ML estimates for known or invented materials

At the ML-r²SCAN+U+rVV10 level, BeBr16K6MnNa6 [P2, monoclinic] shows a mh* of 9.3 m_0.